Properties predicted by machine learning.

[an ML model of the study of adsorption in HSE06+D4 (starting from r2SCAN+rVV10's structures)] Sc3Cu4Au (P4/mmm, no. 123), (101) surface: CO adsorption energy (HSE06+D4) = -2.33 eV
[ML-HSE06] amorphous Ti41Ta40Se19 oxide (remark: a learned potential made the glass): estimated gap with tail states = 4.05 eV
[ML-r2SCAN+U] NaNiAsO4 (R-3, no. 148), (14-50) surface: E_vac − E_VBM = 6.48 eV
[ML-r2SCAN+rVV10] Mn12Te3P4Se3 (Cmme) (remark: without LO-TO splitting): maximum zone-center phonon frequency (no LO-TO splitting) = 376 cm⁻¹
[ML-HSE06 + SOC] In0.5625Ga0.4375P/InP interface, strained to GaAs (001) (remark: this method failed a lab check): CBO (second layer − the first layer) = -0.27 eV
[ML-RPBE] Ba3Pt2Si3 (P63/mcm), (0001) surface: RPBE E_ad(OH) = -1.58 eV
[ML-r2SCAN] LiLu2AgHg8Se12 (F222): bulk modulus K = 46.3 GPa
[ML-r2SCAN] Y2AlH2 (I4/mmm, no. 139): ΔH_f = -0.59 eV/atom
[an ML model of a dielectric-dependent hybrid + SOC] Sr0.5Pb0.5Zr0.25Ge0.75O3/Sr0.5Ca0.5ZrO3 on KTaO3(001) (remark: this method failed a lab check): VBO (first layer − the second layer) = 1.15 eV
[ML-r2SCAN] Ca3Mn2CdS6 (C2/c, no. 15), temp. 300 K: κ_lat without phonon-isotope scattering = 2.01 W/m·K
[ML-r2SCAN] LiMgGa2B12 (P-1, no. 2), (100) surface: E_vac − E_VBM = 4.08 eV
[ML-r2SCAN] HfTiSb3Rh3S9 (P-1, no. 2): ε_inf = 17.7